Surrogate-model predictions

Calculations on ScPt(110) on a MoSe2(0001) substrate with surrogate r2SCAN+rVV10 (remark: this method failed a lab check: work of separation) yield a work of separation of 0.89 J/m². With surrogate r2SCAN+rVV10, we obtain for ZrSiS(001) on a Nb3Ge(100) substrate a work of separation of 2.34 J/m².